In place of calculations or measurements, all entries below give a machine-learned model's estimate of what the named method would yield. Some random noise has been added.

Note that the ML-predicted HSE pairing energy for neutral pair from neutral constituents (> 0 is attractive) for a vacancy of Ga next to interstitial Cu in zinc-blende GaAs (F-43m) is about 3.3 eV.
With ML-predicted HSE, the binding energy (positive if they attract) (between neutral defects) for the complex formed by Hf at the Ce position and the Ce vacancy (Hf(Ce)–V(Ce)) in fluorite cerium dioxide is 1.7 eV.
The ML-predicted r²SCAN segregation energy for the La5Si3/SiGe(001) interface with a single Co interstitial (remark: an idealized interface) is about -2.7 eV.
For the neutral binding energy (referenced to the two isolated neutral defects, positive if pairing is favoured) of an extra Zr atom on the monolayer with an extra Fe atom on the monolayer as its nearest neighbour in molybdenum ditelluride monolayer, ML-predicted HSE yields 1.4 eV.
Property: binding energy of the complex (positive = bound) for neutral pair from neutral constituents; system: a pair made of carbon at an interstitial site and palladium at an interstitial site in zincblende SiGe (chemically ordered alloy); ML-predicted HSE value: about 1.16 eV.
When a complex of one vacancy and one Be and one Mg on adjoining lattice sites in Si-I is treated with ML-predicted HSE, the full dissociation energy (cost of separating the cluster into a vacancy and individual dopants, all neutral) is 4.32 eV.
In the case of an interstitial Au atom placed at the Rh2Si-on-silicon(111) interface (remark: an idealized interface), the segregation energy from ML-predicted r²SCAN is -2.5 eV.
For zirconia(-111) (baddeleyite type) covered first with Cl at an areal density of 10.1 nm^-2 and then with titanium nitride (001) (remark: this method failed a lab check: a work of adhesion's change between two substrates), we find the ML-predicted r2SCAN+rVV10 relaxed film-substrate work of separation to be 0.4 J/m^2.
For reference, the ML-predicted HSE pair binding energy for neutral defects (positive means attraction) for the H_O-Ti_Si complex in HfSiO4 (I4_1/amd) is 0.14 eV.
Entry for interstitial Al next to interstitial Mn in InGaZnO4 (P2/m, an ordered alloy): ML-predicted HSE binding energy (positive if they attract) (between neutral defects) = -0.49 eV.
The predicted relaxed separation energy per unit area for lanthanum(111) on B-terminated aluminium diboride-type zirconium diboride (0001) with F at an areal density of 5.1 nm^-2 between them (remark: this method has passed no lab check, and failed one on pairs that react), using ML-predicted r2SCAN+rVV10, is about 4.2 J/m^2.
For the interfacial dopant segregation energy for substitutional Sb on the Si site located at the silicon(110)/palladium monosilicide boundary (remark: an idealized interface), the ML-predicted r²SCAN value is -0.7 eV.
We consider N on Ge's site next to Ta on Si's site in zinc-blende SiGe (F-43m, an ordered alloy), for which the ML-predicted HSE E<sub>bind</sub> for neutral defects (positive = bound) is 2.7 eV.
In the ML-predicted r²SCAN description of osmium(0001) on delafossite-type PtCoO2(01-12) with 1/4 ML of S between them (remark: not checked against measurements), the impurity-modified work of separation is 0.4 J/m^2.
